| Compound | Space group | Case | Method | Remark | Result |
|---|---|---|---|---|---|
| amorphous Co46B36La18 oxide | - | - | ML-r2SCAN+rVV10 | a learned potential made the glass | energy of formation ΔE_f -2.5 eV per atom |
| BaMn(NbO4)2 | C2/m, #12 | - | ML-r2SCAN+U | without LO-TO splitting | highest-frequency Γ mode without LO–TO splitting 899 cm-1 |
| LaNiY | P-62m, #189 | (11-21) surface | an ML model of the study of adsorption in HSE06+D4 (starting from r2SCAN's structures) | - | adsorption energy E_ads of COOH calculated using HSE06 with the D4 dispersion correction -3.0 eV |
| Gd3Sb5O12 | I-43m | - | ML-HSE06 | - | estimated band gap E_g 4.2 eV |
| Sc4MgCu3 | Im-3m, #229 | - | ML-r2SCAN | - | estimated band gap E_g 0.0 eV |
| Cu4Si | C2/m, #12 | - | ML-r2SCAN | - | estimated band gap E_g 0.0 eV |
| Ag2ScAlS4 | I-4, #82 | 300 K | ML-r2SCAN | - | κ_L (isotopically pure) 0.7 W/m·K |
| Hf6C5Fe2 | R-3m | - | ML-r2SCAN+rVV10 | - | estimated band gap E_g 0.0 eV |
| amorphous SiO2/HfO2 interface with 3.6×10¹⁴ gallium atoms per cm² added as an oxide layer | - | - | ML-r2SCAN | a learned potential made the glass; this method failed a lab check; the HfO2 is largely crystalline | ΔV_th 0.13 V |
| AcMg3 | P6_3/mmc, #194 | (0001) surface | ML-r2SCAN+rVV10 | - | γ_surf 0.9 J m-2 |
| ScSbO4 | I4_1/amd, #141 | cobalt replacing scandium | ML-HSE06 | further charges may be stable | (1+/0) charge transition level above the VBM 0.4 eV |
| Cu2MgSiS4 | Pmn2_1, #31 | fluorine replacing sulfur | ML-r2SCAN with HSE06 band edges | further charges may be stable | (0/1−) charge transition level above the VBM 1.8 eV |
| La12MgV15O34 | F222, #22 | - | ML-HSE06 | - | ε_∞ 5.7 |
| a-Ge16Si37Te39S8 | - | - | ML-r2SCAN with HSE06's shift | a learned potential made the glass; this method failed a lab check | estimated Tauc gap 0.9 eV |
| MgRu2Se5 | Cmc2_1, #36 | - | ML-r2SCAN+rVV10 | - | CBM effective mass 0.9 m₀ |
| a-As20Ga28S46Te6 | - | - | an ML model of a learned potential | - | density ρ 3.7 g/cm^3 |
| P63/mmc La(0001) on P4/mbm KAlF4(001) | - | - | ML-r2SCAN+rVV10 with HSE06 band edges | this method failed a lab check | E_c − E_F at the interface 3.1 eV |
| a-Si26As47Sb4Se23 | - | - | ML-r2SCAN+rVV10 | a learned potential made the glass | energy of formation ΔE_f -0.1 eV per atom |
| Fe3AuN | Pm-3m | (100) surface | ML-r2SCAN | - | vacuum work function 4.3 eV |
| Pd (001)/B-terminated HfB2 (0001) | - | - | ML-r2SCAN+rVV10 | this method failed a lab check | ideal work of separation 4.8 J m-2 |
| Tb5CuCo3 | P-62m | - | ML-r2SCAN+rVV10 | - | modulus of rigidity (G) 24 GPa |
| Th10H8AgN2O10V4 | P-1 | - | ML-r2SCAN+rVV10 | - | estimated band gap E_g 0.0 eV |
| Rh3Hg7 | Im-3m, #229 | (211) surface | ML-r2SCAN | - | vacuum work function 4.3 eV |
| LaB6 on top of Ga2AsSb (110) | - | - | ML-r2SCAN with HSE06 band edges | this method failed a lab check | E_c − E_F at the interface 0.1 eV |
| a-Si0.56La0.35Mg0.09O1.036N0.466 | - | - | an ML model of a learned potential | - | density ρ 4.3 g/cm^3 |
| C5H4LiNO3S | Pca2_1, #29 | - | ML-r2SCAN+rVV10 | - | enthalpy of formation -0.5 eV per atom |
| a-Si21N44C35 (mass density 2.552 g cm⁻³) | - | - | ML-r2SCAN | a learned potential made the glass | ε_s 8 |
| Cs2PrF5 | Pnma, #62 | (010) surface | ML-r2SCAN+rVV10 | 4f levels left out | IP 6.9 eV |
| SrGd3InAg6Au3 | Pm | - | ML-r2SCAN | - | estimated band gap E_g 0.0 eV |
| InRe4C14O14I3 | P-1, #2 | interstitial strontium | an ML model of the study of a defect (r2SCAN+rVV10, against HSE06's band edges) | further charges may be stable | E_f(defect) at E_F = (E_V + E_C)/2 for the most favorable chemical potentials 3.7 eV |
| PtRh5Zn3 | Imm2, #44 | - | ML-r2SCAN | - | ρ(300 K) 29 uOhm cm |
| cubic CeO2 (111)/orthorhombic LaYO3 (110) junction | - | - | ML-r2SCAN+rVV10 with HSE06 band edges | - | VBM of CeO2 relative to LaYO3 -0.5 eV |